# Surrogate-model predictions for real and hypothetical materials (not first-principles results)

* a-Ge–Sb–Se (9 at.% Ge, 9 at.% Sb and 82 at.% Se): ML-r2SCAN+rVV10 (remark: a learned potential made the glass) mass per unit volume 4.44 g/cc
* a-Si0.58B0.36Al0.06Ox: ML-r2SCAN+rVV10 (remark: a learned potential made the glass) mass per unit volume 2.09 g/cc
* a-Zn0.7Al0.17Sn0.09Si0.04Ox: ML-r2SCAN+rVV10 (remark: a learned potential made the glass) mass per unit volume 5.11 g/cc
* a-Bi0.64Ti0.36Ox: ML-r2SCAN+rVV10 (remark: a learned potential made the glass) mass per unit volume 7.34 g/cc
* amorphous Sb38As62: ML-r2SCAN+rVV10 (remark: a learned potential made the glass) mass per unit volume 5.57 g/cc
* a-Si-B-O-N (cation ratio Si:B = 58:42, N/(N+O) = 0.6): ML-r2SCAN+rVV10 (remark: a learned potential made the glass) mass per unit volume 2.46 g/cc
* a-Hf0.59Sr0.28Al0.13Ox: ML-r2SCAN+rVV10 (remark: a learned potential made the glass) mass per unit volume 7.21 g/cc
* a-Ta–Ge–S (19 at.% Ta, 29 at.% Ge and 52 at.% S): ML-r2SCAN+rVV10 (remark: a learned potential made the glass) mass per unit volume 5.06 g/cc
* amorphous In55Sn37W8 oxide: ML-r2SCAN+rVV10 (remark: a learned potential made the glass) mass per unit volume 6.81 g/cc
* a-B–P (34 at.% B and 66 at.% P): ML-DFT (r2SCAN) (remark: a learned potential made the glass) mass per unit volume 3.70 g/cc
* a-Al0.66Zn0.19Ge0.15Ox: ML-r2SCAN+rVV10 (remark: a learned potential made the glass) mass per unit volume 3.80 g/cc
* a-ZrHfSiOx (Zr:Hf:Si = 53:41:6): ML-r2SCAN+rVV10 (remark: a learned potential made the glass) mass per unit volume 6.96 g/cc
* amorphous Ni76B18Mo6: ML-DFT (r2SCAN) (remark: a learned potential made the glass) mass per unit volume 8.66 g/cc
* amorphous S73W15Zn12 oxide: ML-r2SCAN+rVV10 (remark: a learned potential made the glass) mass per unit volume 3.59 g/cc
* amorphous Zr56N44 oxide: ML-r2SCAN+rVV10 (remark: a learned potential made the glass) mass per unit volume 4.68 g/cc
* a-Nb0.4Te0.4La0.2Ox: ML-r2SCAN+rVV10 (remark: a learned potential made the glass) mass per unit volume 5.26 g/cc